Estimates, from a fitted model

Columns: ML-estimated band gap E_g [eV]; ML-estimated highest zone-center phonon frequency [cm⁻¹]; ML-estimated shear modulus [GPa]; ML-estimated enthalpy of formation [eV/atom]; ML-estimated atomic volume [Å³ per atom]
Mn0.3Zn0.7Te: 2.14, 200, 18.9, -0.57, 29.0
Sr0.75La1.25Co2Se2O3: 1.23, 530, 38.9, -2.10, 16.95
Tl2NaFeCl6: 2.01, 300, 9.9, -1.33, 25.9
Bi2Ag2Al2O3Cl8: 2.93, 770, 9.9, -1.49, 23.4
CuSr2SO6: 2.79, 1100, 36.2, -2.34, 12.89
CdMnSm2O6: 2.11, 640, 59, -2.80, 12.32
R-3m NaSc0.85La0.15O2: 5.81, 570, 69, -3.11, 12.40
AlY5Li2S10: 3.03, 450, 31.6, -2.12, 21.2
Al1.7In0.3Te3: 1.68, 380, 14.3, -0.63, 32.4
Zn0.88Ni0.12O: 3.32, 590, 45.3, -1.74, 11.71
NaP2SbSe6: 1.89, 450, 10.1, -0.39, 26.1
Be0.9Cd0.1Te: 2.78, 520, 34.5, -0.45, 23.1
TaLi3Se4: 3.00, 390, 6.6, -1.14, 26.2
Al2CoS4: 1.95, 470, 35.9, -1.15, 18.24
Pnma PRhClF3: 3.14, 810, 9.1, -1.80, 17.74
Cu2HgN3O7: 2.42, 1400, 11.9, -0.29, 13.59